Surrogate-model predictions

With ML-r2SCAN+rVV10, we obtain for P6/mmm YbSi2(10-11) on I4/m Ti5Se4(100) a work of separation of 0.73 J/m².